All results below come from a machine-learned surrogate that estimates what the named method would give; none is a calculation or measurement. Some random noise has been added.

What does ML-HSE06 give for the binding energy (cost of moving the two defects far apart, all species neutral) of Ta substituting for Ge directly beside Zr at a site normally held by Ge in SiGe? about 0.89 eV.
For the nearest-neighbour pair of Pt at an interstitial site and Ca occupying one Si site in silicon, the ML-HSE06 neutral-pair binding energy (positive when the pair is more stable than its separate neutral parts) is 2.71 eV.
For Cr(110) bonded to baddeleyite-type HfO2(111) with a sheet density of 8.2e14 F atoms per cm² in between (remark: this method failed a lab check: a work of adhesion's change between two substrates), we find the ML-r2SCAN+rVV10 relaxed interfacial work of separation to be 1.2 J/m2.
For the Bi_As substitutional defect adjacent to Sr on the In sublattice in InGaAs2 (remark: all defects neutral), the defect-defect binding energy expected from ML-HSE06 is 0.46 eV.
We consider substitutional S on the Si site at the interface that Si(110) forms with TaB2 (remark: an idealized interface), for which the ML-r2SCAN dopant segregation energy is -3.0 eV.
In the case of the nearest-neighbour configuration of the Br-on-Sb substitution and the Ti_i defect in GaSb (F-43m), the binding energy (neutral pair relative to its separate neutral parts, positive if bound) from ML-HSE06 is 1.1 eV.
Density functional theory with ML-HSE06 puts the total cluster binding energy for the Sb3InV cluster in germanium (remark: all defects neutral) at 5.77 eV.
